Formula	Space group	Theory	Result
Nd3Au2Si3	Cmcm	ML-DFT (r2SCAN)	max. plasma freq. 2.66 eV
NiNbF6	Fm-3m	ML-r²SCAN+U	energy of the next same-spin conduction band above the lowest conduction band 0.03 eV